Predictions of a model fitted to DFT for known or invented materials:

ML-r2SCAN run on BeSc (Cmcm), (010) slab finished: work function = 3.04 eV
ML-r2SCAN run on In5RhU (P4/mmm), (101) slab finished: work function = 3.69 eV
ML-r2SCAN run on PtAu3 (I4/mmm), (112) slab finished: work function = 5.35 eV
ML-r2SCAN run on ordered BaIn0.75Al0.25 (P4/mmm), (104) slab finished: work function = 2.74 eV
ML-r2SCAN run on Ta2Hf3C5 (R-3m), (01-12) slab finished: work function = 3.52 eV
ML-LDA run on Ag3IrOs7Pd21 (R3m), (11-20) surface finished: work function = 5.24 eV
ML-r2SCAN run on PdS2 (Pnnm), (110) slab finished: work function = 5.40 eV
ML-r2SCAN run on NbLiSi2 (P4/mmm), (311) slab finished: work function = 3.76 eV
ML-r2SCAN run on Al2Os4WTa (P4/mmm), (001) slab finished: work function = 4.08 eV
ML-r2SCAN run on Rh3Pt (I4/mmm), (112) surface finished: work function = 5.26 eV
ML-r2SCAN run on Hf4CuGa (I422), (112) surface finished: work function = 3.82 eV
ML-r2SCAN run on Rh2GeSb (Pmc2_1), (110) slab finished: work function = 4.68 eV